Properties predicted by machine learning for real and hypothetical materials:

Crystal; Space group; Method; Volume [Å^3/atom]
Li2O12Se4Zn3; P-1; ML-r2SCAN; 13.7
Bi-Ti-Pt compound Bi4Ti9Pt18; P-1; ML-PBEsol; 17.4
Ba4Bi3I; Pm-3m; ML-r2SCAN+rVV10; 44.3
Ca-Au-Ga compound CaAuGa; Pnma; ML-r2SCAN; 21.2
La-Ni-Pd-Ga compound La2Ni3PdGa2; P3m1; ML-r2SCAN; 18.9
Gd3CoSb2 (gadolinium cobalt antimonide); Pnma; ML-r2SCAN; 25.9
LiTb2Ni2; P4/mbm; ML-r2SCAN; 19.4
Y3Cu2Si3 (yttrium copper silicide); Cmcm; ML-r2SCAN; 19.2